crystal; symmetry; system; theory; result
Zn6Ga5AgSe7S8; P21; temperature: 300; ML-DFT (r2SCAN); r2SCAN-BTE orientationally averaged lattice thermal conductivity at 300 K in the isotopically pure limit 3.21 W m-1 K-1
CaMg2O8P2; P-3; at a temperature of 300 K; ML-DFT (r2SCAN); isotopically pure κph 2.93 W m-1 K-1
HgCd3Se4; P-43m; -; ML-r2SCAN+rVV10; r2SCAN-BTE orientationally averaged lattice thermal conductivity at 300 K in the isotopically pure limit 1.19 W m-1 K-1
AsO2; Pnma; -; ML-r2SCAN+rVV10; r2SCAN-BTE orientationally averaged lattice thermal conductivity at 300 K in the isotopically pure limit 2.76 W m-1 K-1
Ba6Lu2O18Ta3Tl; P-3; at a temperature of 300 K; ML-DFT (r2SCAN); isotopically pure κph 2.14 W m-1 K-1
corundum-type Mg4Nb2O9; -; -; ML-DFT (r2SCAN); r2SCAN-BTE orientationally averaged lattice thermal conductivity at 300 K in the isotopically pure limit 7.5 W m-1 K-1
AgLi2S2Se2V; Pmn2_1; -; ML-DFT (r2SCAN); r2SCAN-BTE orientationally averaged lattice thermal conductivity at 300 K in the isotopically pure limit 1.04 W m-1 K-1
GdNaSSe; R-3; at a temperature of 300 K; ML-r2SCAN+rVV10; isotopically pure κph 3.4 W m-1 K-1